Surrogate-model predictions

h-BN in P63/mmc, complex of Ge substituting for B and a C_i interstitial / surrogate HSE06 (remark: shallow levels aren't counted) / transition level below conduction band (0/-1): 2.63 eV
monoclinic ZrO2, Cl at an O site next to Te substituting for O / ML-predicted HSE06 (remark: shallow levels aren't counted) / charge transition level (+5/+3) below the conduction band minimum: 4.17 eV
Ge-I, 1NN complex of the Cr interstitial with N at an interstitial site / surrogate HSE06 (remark: shallow levels aren't counted) / depth of the +1/0 level below the CBM: 0.17 eV
beta-Ga2O3 in C2/m, Fe_Ga substitutional defect directly beside Fe at a site normally held by Ga / surrogate HSE06 (remark: shallow levels aren't counted) / E_C − ε(0/-1): 0.35 eV
bixbyite In2O3, nitrogen in place of one oxygen atom beside a lanthanum atom occupying an indium site / estimated HSE06 (remark: shallow levels aren't counted) / +3/+2 transition level relative to the CBM (downward): 1.46 eV
4H-SiC, Pt_Si substitutional defect as a nearest neighbour of a single Si vacancy / estimated HSE06 (remark: shallow levels aren't counted) / depth of the -2/-3 level below the CBM: 0.32 eV
monoclinic HfO2 in P21/c, one In atom in place of a host Hf atom next to Si substituting for O / estimated HSE06 (remark: shallow levels aren't counted) / transition level below conduction band (+3/+1): 2.76 eV
zinc-blende GaAs in F-43m, one C atom in an interstitial position adjacent to Li at an interstitial site / surrogate HSE06 (remark: shallow levels aren't counted) / CBM-referenced depth of ε(+1/0): 0.61 eV